# Approximate values from a learned model (not calculations)

At the ML-DFT (r2SCAN) level, the (31-5) surface of Ca10As2S7 [C2/m] shows a VBM depth below vacuum of 3.6 eV.
At the ML-DFT (r2SCAN) level, EuF$_2$O$_4$RuTi [P31m] shows a bulk modulus K of 132 GPa.
At the ML-DFT (r2SCAN) level, La3Ag2Al [P4/mmm] shows a modulus of elasticity in shear of 20 GPa.
According to ML-DFT (r2SCAN), (Mg,Y)O$_x$-inserted amorphous SiO$_2$/HfO$_2$ (inserted cations: 50% Mg, 50% Y) (remark: a learned potential made the glass; this method failed a lab check; the HfO2 is largely crystalline) has a V$_t$ shift of -0.37 V.
At the ML-r2SCAN+D3 level, amorphous Ge31As16Se39Te14 (remark: a learned potential made the glass) shows an E$_{form}$ of -0.1 eV/atom.
At the ML-r2SCAN+rVV10 level, a film of In(101) on LaGaO$_3$(120) (remark: this method failed a lab check) shows a work of separation W$_{sep}$ of 0.7 J/m2.
According to ML-hybrid DFT (HSE06), Cd$_3$HgS$_4$ [P$\bar{4}$3m] has a predicted bandgap energy of 1.7 eV.
At the ML-r2SCAN+U+rVV10 level, C$_2$H$_6$KO$_{10}$P$_2$Ta$_2$ [P$\bar{1}$] shows a hole effective mass m$_p$* of 11 m_0.